A fitted model's guesses for possibly hypothetical materials (not simulated directly)

Task: estimate the ML-r²SCAN result for Sr6ThO8 (space group Fm-3m, no. 225).
Answer: valence-band hole effective mass 2.76 m_0

Task: estimate the ML-r²SCAN result for BaZnAsF (space group P4/nmm, no. 129).
Answer: valence-band hole effective mass 0.57 m_0

Q: What does ML-r²SCAN+rVV10 give for TlHBr2 (space group I4/mcm, no. 140)?
A: The valence-band hole effective mass is 0.62 m_0.

Task: estimate the ML-r²SCAN result for ordered MgGeAs0.5P1.5 (space group C2, no. 5).
Answer: valence-band hole effective mass 0.44 m_0

Q: What does ML-r²SCAN+rVV10 give for Mn6H11Br5OZr (space group P-1, no. 2)?
A: The valence-band hole effective mass is 8.2 m_0.

Task: estimate the ML-r²SCAN result for YScInBiO6 (space group Ibam, no. 72).
Answer: valence-band hole effective mass 2.00 m_0

Q: What does ML-r²SCAN+rVV10 give for Fr3Rb3Sn4Br14 (space group Imm2, no. 44)?
A: The valence-band hole effective mass is 0.189 m_0.

Task: estimate the ML-r²SCAN result for Ba10Hf2Zr5Ti3N20 (space group Pm).
Answer: valence-band hole effective mass 1.29 m_0

Task: estimate the ML-r²SCAN+rVV10 result for MgSeO3·6H2O (space group R3, no. 146).
Answer: valence-band hole effective mass 10.5 m_0

Q: What does ML-r²SCAN+rVV10 give for Pb9(ClO4)2F16 (space group R-3, no. 148)?
A: The valence-band hole effective mass is 13.6 m_0.

Q: What does ML-r²SCAN+rVV10 give for ordered Sn4.5Ge1.5SeS2O3 (space group P3m1, no. 156)?
A: The valence-band hole effective mass is 0.83 m_0.

Q: What does ML-r²SCAN+rVV10 give for TlFeCl4 (space group P-42_1c, no. 114)?
A: The valence-band hole effective mass is 3.6 m_0.

Task: estimate the ML-r²SCAN+rVV10 result for BaSrCa2Sb2O (space group I4mm, no. 107).
Answer: valence-band hole effective mass 0.34 m_0

Task: estimate the ML-r²SCAN+rVV10 result for B2H17C14N9Cl2O5 (space group P-1, no. 2).
Answer: valence-band hole effective mass 9.8 m_0

Task: estimate the ML-HSE06 with spin-orbit coupling where it matters, averaged at 300 K, over all directions result for Sn2SeS4 (space group P-1, no. 2) (carriers: both).
Answer: HSE06 mean hole effective mass mh* 0.86 m_0

Q: What does ML-r²SCAN, averaged at 300 K, over all directions give for LiInS2 (space group P3m1, no. 156)?
A: The average effective mass of holes is 1.36 m_0.